Surrogate-model predictions

Formula; Space group; Case; Theory; Result
SiO2; P3221; vanadium migration by the interstitial mechanism, α-quartz, charge +3; ML-predicted HSE06; migration barrier 0.57 eV
beta-Ga2O3; C2/m; Ag atom occupying a Ga site next to a N_i interstitial; estimated HSE06; neutral binding energy 2.59 eV
zinc-blende InP; -; B on In's site next to Zn on In's site; ML-estimated HSE06; binding energy evaluated at the conduction band's bottom -0.05 eV
3C-SiC; -; interstitial Fe directly beside the Sc-on-Si substitution; ML-estimated HSE06; energy lowering upon pairing, Sc_Si(-1) + Fe_i(+1) → Sc_Si–Fe_i(0) 1.09 eV